Formula  Symmetry  Functional  Result
trigonal Hf2NiCu3Sn2  P3m1, #156  ML-r²SCAN  transverse elastic wave velocity v_t 2.4 km s⁻¹
tetragonal Rb7P5Au7  I-4, #82  ML-HSE  estimated smallest direct band-gap energy E_g,dir 1.2 eV